ML estimates for materials that may not exist:

When PbHfO3/KTaO3 on Sr0.5Pb0.5Zr0.25Ti0.75O3(001) is calculated with an ML model of a dielectric-dependent hybrid + spin-orbit coupling (remark: this method failed a lab check), the electron barrier from the first layer into the second is -0.3 eV.
We ran an ML model of a dielectric-dependent hybrid + spin-orbit coupling on the PbZrO3/KTa0.75Nb0.25O3 heterojunction, (001) orientation, at the in-plane lattice constant of CaZrO3 (remark: this method failed a lab check) and found that its electron barrier from the first layer into the second is -0.8 eV.
We ran an ML model of a dielectric-dependent hybrid + spin-orbit coupling on the SrSnO3/PbHf0.5Ti0.5O3 heterojunction, (001) orientation, at the in-plane lattice constant of SrTiO3 (remark: this method failed a lab check) and found that its electron barrier from the first layer into the second is 0.1 eV.
When the SrZrO3/YSc0.5In0.5O3 heterojunction, (001) orientation, at the in-plane lattice constant of BaSn0.5Ti0.5O3 is calculated with an ML model of a dielectric-dependent hybrid + spin-orbit coupling (remark: this method failed a lab check), the electron barrier from the first layer into the second is 0.8 eV.
We ran an ML model of a dielectric-dependent hybrid + spin-orbit coupling on NaNbO3/CaHfO3 on AgNbO3(001) (remark: this method failed a lab check) and found that its electron barrier from the first layer into the second is 3.1 eV.
When the β-(Al0.75Ga0.25)2O3/β-Al0.5In0.25Ga1.25O3 heterojunction, (001) orientation, at the in-plane lattice constant of β-Ga2O3 is calculated with an ML model of a dielectric-dependent hybrid + spin-orbit coupling (remark: this method failed a lab check), the electron barrier from the first layer into the second is -1.1 eV.
We ran an ML model of a dielectric-dependent hybrid + spin-orbit coupling on the β-AlGaO3/β-AlIn0.25Ga0.75O3 heterojunction, (001) orientation, at the in-plane lattice constant of β-Al0.5Ga1.5O3 (remark: this method failed a lab check) and found that its electron barrier from the first layer into the second is -0.4 eV.
We ran an ML model of a dielectric-dependent hybrid + spin-orbit coupling on the SrHf0.75Ti0.25O3/K0.5Na0.5Ta0.25Nb0.75O3 heterojunction, (001) orientation, at the in-plane lattice constant of SrTiO3 (remark: this method failed a lab check) and found that its electron barrier from the first layer into the second is -1.5 eV.